Machine-learning estimates for materials that may not exist (not simulated directly)

compound, symmetry, theory, formation enthalpy [eV atom⁻¹]
ScP2O6, P21, ML-r2SCAN+U, -2.81